Surrogate-model predictions

## zinc(II) oxide (ZnO), S_O–Ca_Zn complex
ML-predicted HSE results
binding energy E_b (energy released on pairing) for Ca_Zn× + S_O× -> (Ca_Zn-S_O)×: -0.3 eV

## monoclinic HfO2 in P21/c, Se on O's site next to interstitial Co
estimated HSE results
binding energy E_b (energy released on pairing) for Se_O• + Co_i•• -> (Se_O-Co_i)•••: 0.3 eV

## monoclinic gallia, Mo_Ga–Hf_Ga complex
estimated HSE results
remark: shallow levels aren't counted
triple donor level (+3/+2) above E_v: 1.69 eV

## low quartz (silicon dioxide), Sb_Si–Hf_Si complex
ML-predicted HSE results
remark: shallow levels aren't counted
transition level (+1/−1) above E_v: 4.53 eV

## hexagonal La2O3 in P-3m1, Ge on La's site next to interstitial vanadium (V, which isn't a vacancy)
ML-predicted HSE results
binding energy E_b (energy released on pairing) for neutral pair from neutral constituents: 2.8 eV

## zinc(II) selenide (ZnSe), Y_Zn–C_Zn complex
ML-predicted HSE results
remark: shallow levels aren't counted
transition level (+1/−1) above E_v: 1.88 eV

## beta-trisilicon tetranitride, Vac_Si–Nb_Si complex
ML-estimated HSE results
binding energy E_b (energy released on pairing) for neutral pair from neutral constituents: 3.92 eV

## 4H-SiC in P63mc, Ti on Si's site next to vanadium (V, which isn't a vacancy) on Si's site
ML-estimated HSE results
binding energy E_b (energy released on pairing) for Ti_Si× + vanadium_Si′ -> (Ti_Si-vanadium_Si)′: 0.19 eV

## α-Al2O3 in R-3c, Ag on Al's site next to Li on Al's site
surrogate HSE results
binding energy E_b (energy released on pairing) for Ag_Al• + Li_Al• -> (Ag_Al-Li_Al)••: 0.55 eV

## α-quartz germanium oxide in P3121, Fe_i–In_Ge complex
ML-predicted HSE results
binding energy E_b (energy released on pairing) for In_Ge′ + Fe_i× -> (In_Ge-Fe_i)′: 0.32 eV

## 2H-tungsten disulphide in P63/mmc, Cu_i–C_S complex
estimated HSE results
binding energy E_b (energy released on pairing) for C_S′ + Cu_i• -> (C_S-Cu_i)×: 1.36 eV

## gallium(III) nitride (GaN), W_Ga–F_N complex
surrogate HSE results
binding energy E_b (energy released on pairing) for F_N•• + W_Ga• -> (F_N-W_Ga)•••: -0.77 eV

## cubic boron nitride (BN) in F-43m, Cl_i–Ni_B complex
ML-predicted HSE results
binding energy E_b (energy released on pairing) for Ni_B× + Cl_i• -> (Ni_B-Cl_i)•: 1.12 eV

## 2H-tungsten(IV) selenide, Te_Se–Hf_W complex
surrogate HSE results
binding energy E_b (energy released on pairing) for neutral pair from neutral constituents: 0.13 eV

## cubic Sc2O3 in Ia-3, interstitial C next to interstitial K
estimated HSE results
binding energy E_b (energy released on pairing) for C_i′ + K_i• -> (C_i-K_i)×: 0.66 eV

## aluminium nitride (AlN), Ni_i–Na_Al complex
estimated HSE results
binding energy E_b (energy released on pairing) for neutral pair from neutral constituents: 4 eV